Throughout this document, values are a machine-learned model's estimates of what the named functional would produce, not calculations or measurements. Some random noise has been added.

Estimated r2SCAN meta-GGA | the Ni2Ge/Si(110) interface with one Ni atom in an interstitial position (remark: an idealized interface) | segregation energy (minimum dopant energy over interface sites minus its energy within the semiconductor) | about -1.4 eV
System: a vacancy of Zr next to Sb on Zr's site in HfZrO4 (Pc, an ordered alloy); functional: estimated HSE06 hybrid DFT; pair binding energy for neutral pair from neutral constituents (positive = bound): 4.3 eV.
Note that the estimated HSE06 hybrid DFT pairing energy (neutral pair from neutral constituents, positive = bound) for substitutional Pt adjacent to substitutional C (Pt_Si–C_Si) in Si-I is 0.1 eV.
Within the estimated HSE06 hybrid DFT approximation, the complex binding energy (neutral defects, positive means attraction) for interstitial Cu next to interstitial Ti in 3C-SiC (F-43m) takes the value 1.07 eV.
The estimated r2SCAN meta-GGA data give the bulk-to-interface transfer energy (dopant energy at the best interface site minus that in the semiconductor) for an interface between Hf2Au and Ge(110) containing Be occupying one Ge site (remark: an idealized interface) as about -0.7 eV.
